Estimates, from a fitted model

# ML-estimated band gap [eV]
NbSeO₄: 3.4
La₂Zr₃CoO₁₀: 2.9
Co₀.₀₁Mg₀.₉₉Se: 4.4
BaTa2As2O11: 3.8
Tl₂SiS₃: 2.4
MgTi₂(SbO₅)₂: 3.4
Cd₂AsCl: 1.7
CdAlSbS: 1.4
Er2Al2Cl2O5: 6.5
Cs₁.₉₆K₀.₀₄Te: 3.4
Te0.5S0.5: 1.4
Cs₀.₉₈K₀.₀₂Tl₀.₉Cl₃: 2.5
Cu₃NbS₃.₅₅Se₀.₄₅: 2.5
Re₀.₃₈Mo₀.₆₂O₃: 2.3
Ba₂SnSiP₄: 1.6
BaZnSeO: 3.3